Output of a DFT surrogate for materials that may not exist (not calculations).

When VPd₂ in contact with ZnO(0001̄) is calculated with ML-r2SCAN with HSE06 band edges (remark: this method failed a lab check), the electron barrier is 0.22 eV. When VSb₂ in contact with InP(110) is calculated with ML-r2SCAN with HSE06 band edges (remark: this method failed a lab check), the electron barrier is 0.40 eV. We ran ML-r2SCAN with HSE06 band edges on Ta2Si on β-Ga2O3(010) (remark: this method failed a lab check) and found that its electron barrier is 0.30 eV. We ran ML-r2SCAN with HSE06 band edges on Nb3Pb on GaSb(001) (remark: this method failed a lab check) and found that its electron barrier is 0.42 eV. When TaPt2 on Ge(111) is calculated with ML-r2SCAN with HSE06 band edges (remark: this method failed a lab check), the electron barrier is 0.66 eV. We ran ML-r2SCAN with HSE06 band edges on Ca in contact with β-Ga₂O₃(010) (remark: this method failed a lab check) and found that its electron barrier is 0.08 eV. We ran ML-r2SCAN with HSE06 band edges on MgAg in contact with Si(110), with Sn segregated at the interface (remark: this method failed a lab check) and found that its electron barrier is 0.55 eV. When HfNi₂Ga in contact with GaN(0001) is calculated with ML-r2SCAN with HSE06 band edges (remark: this method failed a lab check), the electron barrier is 0.59 eV. When Mg in contact with N-terminated diamond(110) is calculated with ML-r2SCAN with HSE06 band edges (remark: this method failed a lab check), the electron barrier is 2.43 eV. We ran ML-r2SCAN with HSE06 band edges on Ni₃B in contact with diamond(111) (remark: this method failed a lab check) and found that its electron barrier is 4.35 eV. When YRh2 on Si(111), with segregated S is calculated with ML-r2SCAN with HSE06 band edges (remark: this method failed a lab check), the electron barrier is 0.53 eV. We ran ML-r2SCAN with HSE06 band edges on Ti₃Rh₅ in contact with GaP(110) (remark: this method failed a lab check) and found that its electron barrier is 1.17 eV.